Estimates from a network trained on simulations (not simulated directly).

With ML-DFT-r2SCAN, we obtain for Rh alloyed with B (T = 800 K) a segregation free energy at grain boundaries (ΔF_seg) of -1.14 eV.

With ML-rev-vdW-DF2, we obtain for GeTe2Se in P-3m1 an estimated electronic band gap of 0.00 eV.

With ML-r2SCAN+rVV10 with HSE06 band edges, we obtain for a Cu2CdSnS4(001)/MgV2O6(10-1) stack a barrier height for holes going from Cu2CdSnS4 to MgV2O6 of 3.04 eV.

With ML-DFT-r2SCAN, we obtain for an isolated Ga impurity in Ti in Im-3m an E_sol relative to the pure solute element of -1.21 eV.

Calculations on In15 Pd9 Sn5 Sr3 in F-43m with ML-DFT-r2SCAN yield a B_0 of 74 GPa.

With ML-DFT-r2SCAN, we obtain for Ag2 Ba1 Nb15 Sr1 (10-14) in R-3m a γ_surf of 1.47 J m⁻².

With ML-DFT-r2SCAN, we obtain for BiGaRuO6 in Pnnm (remark: without LO-TO splitting) a top zone-centre optical mode of 708 cm⁻¹.

Calculations on amorphous Al2O3 on Si3Ge with ML-r2SCAN with hybrid band edges (remark: a learned potential made the glass; this method failed a lab check) yield a barrier height for electrons going from Si3Ge to Al2O3 of 1.88 eV.

Calculations on Hf5 Ru6 Sn1 in Immm with ML-DFT-r2SCAN yield an estimated electronic band gap of 0.00 eV.

Calculations on amorphous Si77Al23 oxynitride with 59% N with ML-r2SCAN+rVV10 (remark: a learned potential made the glass) yield a per-atom formation energy of -1.82 eV/atom.

With ML-r2SCAN+rVV10 with HSE06 band edges, we obtain for tetragonal YSi2(001) deposited on AlN(10-10) (remark: this method failed a lab check) an n-SBH of 2.45 eV.

With ML-DFT-r2SCAN, we obtain for YWN3 in P21/m (at 300 K) a lattice thermal conductivity κ_pure of isotopically pure material of 10.6 W/m·K.

With ML-r2SCAN on a learned potential's paths, we obtain for O_i diffusion in Bi1 O4 Ta1 in I4_1/amd (path: the easiest) a migration energy of 1.32 eV.

With ML-DFT-r2SCAN, we obtain for a neutral vacant silicon site (Vac_Si) in Pt3 Si2 in Cmcm (silicon chemical potential at its upper limit) a defect formation energy of 1.22 eV.

With ML-DD-RSH-CAM with spin-orbit coupling, we obtain for ordered Ba0.5Ca0.5Po in Pn-3 an estimated electronic band gap of 2.07 eV.

With ML-DFT-r2SCAN, we obtain for Fe31 La1 Sb18 Ti24 in Im-3 a ΔH_f of -0.28 eV/atom.

Calculations on melt-quenched amorphous arsenic-antimony-tellurium-sulfur (3 at.% As, 13 at.% Sb, 22 at.% Te and 62 at.% S) with ML-r2SCAN+D3 (remark: a learned potential made the glass) yield an estimated band gap (tail states excluded) of 1.22 eV.

With ML-DFT-r2SCAN, we obtain for Cd1 Ga1 Pt5 in Pc an ω_p of 3.86 eV.

Calculations on the (11-20) surface of TbAlInAg2 in R-3 with ML-DFT-r2SCAN yield a γ_surf of 1.09 J m⁻².

Calculations on Ge2 H5 O6 P1 in P2_1/c with ML-r2SCAN+rVV10 yield an average electron effective mass of 1.52 m_0.

With ML-r2SCAN+rVV10, we obtain for the Cu3Au(111)–ML MoSSe (S side down) interface an ideal work of separation (unrelaxed) of 0.85 J m⁻².

With ML-r2SCAN+rVV10, we obtain for a Mo3B2(100)/YNiSb(110) stack, lattice match 2 (remark: this method failed a lab check) a work of separation of 3.11 J m⁻².

Calculations on CdSe0.3125Te0.6875/In0.75Al0.25As0.75Sb0.25, coherently strained to (001)-oriented GaSb with ML-HSE06+SOC (remark: this method failed a lab check) yield a barrier height for holes going from CdSe0.3125Te0.6875 to In0.75Al0.25As0.75Sb0.25 of -0.21 eV.

Calculations on the (331) surface of Ba2ThMn2Au24 in Fd-3m with ML-DFT-r2SCAN yield a vacuum work function of 4.16 eV.